ML-r2SCAN+U predicts that LaTi₄Bi₃O₁₄ in C2/c, no. 15 has a ΔH_f of -2.76 eV atom⁻¹. ML-DFT (r2SCAN) predicts that ordered MgSe₀.₅Te₀.₅ in P3m1, no. 156 has a static k value of 7.2. ML-BEEF-vdW, on RPBE's structures predicts that the (001) surface plane of Cu₄Be in P4/mmm, no. 123 has a BEEF-vdW adsorption energy of OH of -0.37 eV. ML-DFT (r2SCAN) gives CrAsTe in P2₁3, no. 198 a static k value of 19.6.